Learned estimates of DFT results for possibly hypothetical materials

formula & space group & theory & shear modulus [GPa] \\
\hline
Ca$_{5}$Mg$_{2}$SiBi$_{4}$P$_{2}$ & P$\bar{1}$ & ML-DFT (r2SCAN) & 23.5 \\